Estimates, from a fitted model

# ML-estimated fundamental gap [eV]; ML-estimated volume modulus [GPa]; ML-estimated highest phonon frequency [cm⁻¹]; ML-estimated melting point [K]; ML-estimated total thermal conductivity [W/(m K)]
Sr3Cr4SiHg2O9: 1.9, 92, 883, 1700, 1.88
Na2Be4Ga4O11: 5.0, 91, 983, 1600, 6.1
SrF0.2Cl1.8: 7.5, 39.4, 246, 1100, 1.38
BaTb1.94Y0.06Te4: 1.3, 40.5, 164, 1700, 0.95
cubic Sr0.13Pb0.87Se (Fm-3m): 0.52, 51, 81.9, 1300, 0.93
tetragonal K2SeI6 (P4/mnc): 1.4, 14.0, 192, 660, 0.50
CdZrF6: 8.0, 21.6, 632, 1200, 2.74
monoclinic AlH9PI3C3 (P2_1/c): 3.7, 9.0, 2759, 420, 1.54
rhombohedral V0.9Ti0.1S2 (R3m): 0.44, 56, 438, 1300, 3.17
In2S6Ge0.9Sn0.1Ag2: 2.2, 37.9, 403, 1100, 0.76
cubic Sr0.25Ca0.75Cu3Ti4O12 (Im-3): 1.6, 212, 762, 1800, 3.23
AlNaAsO4H: 4.9, 49.1, 1679, 930, 1.92
TlInSe0.4S1.6: 2.3, 33.4, 297, 1000, 0.67
Ca3K2Rb4Se16: 1.9, 20.7, 279, 850, 0.65
AgK2ClO5: 3.8, 30.8, 954, 710, 0.94
Nd0.06Y0.94H1.6O0.7: 2.8, 85, 1380, 1500, 2.71
Sb2Se0.6O2.4: 2.3, 30.4, 613, 920, 1.60
Sc0.1Ga0.9N: 3.5, 185, 720, 2100, 19.6
Cd0.05Zn0.95S: 3.5, 76, 329, 1800, 9.4
Cd4As2O3: 1.1, 78, 493, 1200, 2.01
CuTb2Cs5Br11Cl2: 2.5, 13.9, 243, 910, 0.500
BaCo0.05Ag2Hg1.95O4: 2.0, 56, 631, 1000, 0.92
SrNa2Si4O10: 6.4, 65, 1145, 1400, 1.86
HoSBr: 3.7, 26.2, 296, 1600, 2.40